Surrogate-model predictions

## hexagonal Ru(10-10)/orthorhombic CaH2(100)
ML-predicted r²SCAN+rVV10 results
remark: this method failed a lab check: work of separation
work per unit area to separate the interface into two free surfaces: 2.42 J m-2

## tetragonal MnAl(001)/orthorhombic YGe(111)
ML-predicted r²SCAN+rVV10 results
work per unit area to separate the interface into two free surfaces: 2.52 J m-2

## P213 RhSi(100) on P-6m2 NbN(10-10)
ML-predicted r²SCAN+rVV10 results
work per unit area to separate the interface into two free surfaces: 1.97 J m-2

## P4/nmm ZrSiSe(001) on Pnnm CuSe2(001)
ML-predicted r²SCAN+rVV10 results
work per unit area to separate the interface into two free surfaces: 0.28 J m-2

## cubic DyH2(111)/orthorhombic ZrGe2(010)
ML-predicted r²SCAN+rVV10 results
work per unit area to separate the interface into two free surfaces: 2.34 J m-2

## orthorhombic Y3Ge5(001)/fcc Rh(100)
ML-predicted r²SCAN+rVV10 results
work per unit area to separate the interface into two free surfaces: 4.21 J m-2

## orthorhombic PdGe(111)/hexagonal SrPd5(10-10)
ML-predicted r²SCAN+rVV10 results
work per unit area to separate the interface into two free surfaces: 3.49 J m-2

## Pm-3m NbO(100) on Pm-3m Ti3InN(111)
ML-predicted r²SCAN+rVV10 results
work per unit area to separate the interface into two free surfaces: 3.74 J m-2

## cubic CoGa(110)/orthorhombic K2S3(110)
ML-predicted r²SCAN+rVV10 results
remark: this method failed a lab check: work of separation
work per unit area to separate the interface into two free surfaces: 0.85 J m-2

## bcc Cs(111)/cubic Pd13Te3(111)
ML-predicted r²SCAN+rVV10 results
work per unit area to separate the interface into two free surfaces: 1.52 J m-2

## hcp Os(10-11)/tetragonal Ni2B(110)
ML-predicted r²SCAN+rVV10 results
work per unit area to separate the interface into two free surfaces: 5.06 J m-2

## cubic SrHg(100)/cubic HfN(100)
ML-predicted r²SCAN+rVV10 results
work per unit area to separate the interface into two free surfaces: 1.45 J m-2

## P4/nmm ZrS(001) on Pbca HfO2(001)
ML-predicted r²SCAN+rVV10 results
remark: this method failed a lab check: work of separation
work per unit area to separate the interface into two free surfaces: 1.26 J m-2

## hexagonal Zn(0001)/rutile RuO2(110)
ML-predicted r²SCAN+rVV10 results
work per unit area to separate the interface into two free surfaces: 1.57 J m-2

## tetragonal AlInAs2(100) [zincblende (110)]/monoclinic HfO2(111)
ML-predicted r²SCAN+rVV10 results
work per unit area to separate the interface into two free surfaces: 1.26 J m-2

## monoclinic YTaO4(010)/cubic NaCl(100)
ML-predicted r²SCAN+rVV10 results
work per unit area to separate the interface into two free surfaces: 0.44 J m-2

## perovskite Ti3AlC(111)/tetragonal CsAgO(101)
ML-predicted r²SCAN+rVV10 results
remark: this method failed a lab check: work of separation
work per unit area to separate the interface into two free surfaces: 0.97 J m-2

## cubic ZnS(111)B/rhombohedral YI3(0001)
ML-predicted r²SCAN+rVV10 results
work per unit area to separate the interface into two free surfaces: 0.27 J m-2

## hexagonal Dy(10-10)/TiO2(100) (P4_2/mnm)
ML-predicted r²SCAN+rVV10 results
remark: this method failed a lab check: work of separation
work per unit area to separate the interface into two free surfaces: 2.66 J m-2

## fcc Cu(111)/MoSi2-type TaNi2(001)
ML-predicted r²SCAN+rVV10 results
work per unit area to separate the interface into two free surfaces: 3.87 J m-2

## Pm-3m TaIr3(110) on P63/mmc Ti2GaC(0001)
ML-predicted r²SCAN+rVV10 results
work per unit area to separate the interface into two free surfaces: 6.13 J m-2

## hexagonal Pd2Si(10-10)/tetragonal Ti5Si4(101)
ML-predicted r²SCAN+rVV10 results
work per unit area to separate the interface into two free surfaces: 3.74 J m-2

## CsCl-type TbZn(100)/tetragonal Cr5B3(001)
ML-predicted r²SCAN+rVV10 results
work per unit area to separate the interface into two free surfaces: 4.31 J m-2

## tetragonal NbPd3(101)/hexagonal PbI2(0001)
ML-predicted r²SCAN+rVV10 results
remark: this method failed a lab check: work of separation
work per unit area to separate the interface into two free surfaces: 1.12 J m-2